Estimates, from a fitted model

ML-estimated band gap [eV]
YPHf2O8 is 6.56
CuEu0.97S3Sr0.03Tb is 1.86
GaAs0.7Bi0.3 is 0.39
AgBa3AlS5 is 3.05
Ge0.93Sn0.07S is 1.53
Ag2ReO4 is 2.96
Cu2GeSe2.6S0.4 is 1.01
K0.1Rb0.9HgI3 is 2.49
NaYbS1.84O0.16 is 2.73
Rb2SeBr6 is 2.05
GaS0.97Se0.03 is 2.57
Cl6Cs2KSb is 3.19
Be0.52Zn0.48Se is 3.74
CrAs0.3Sb0.7O4 is 2.66
KAlSe2 is 3.54
MnCrAsO5.7Se0.3 is 2.56
As4Cd2GeSi is 1.07
CuC2S4 is 1.70
Ca4ZrN4 is 2.07
Cs2Hf3HgTe8 is 0.81
Mg0.63Mn0.37GeN2 is 2.99
Ca2As2Se3O2 is 1.84
Nb7Pd3O19 is 1.56
Ta0.3MnI1.7O6 is 3.07
ZnCeGe2Te6 is 0.79
Na2ZnGeS4 is 3.22
W17.98Mo0.02O49 is 2.34
Al1.96Ga0.04O3 (R-3c) is 8.71
Sr3N0.69Se0.23O0.06Sb is 1.19
Sr2ZnP2 (Cmc21, No. 36) is 1.69
InAs0.992P0.008 (F-43m) is 0.39
Sr2Ni0.02Zn0.98WO6 is 3.56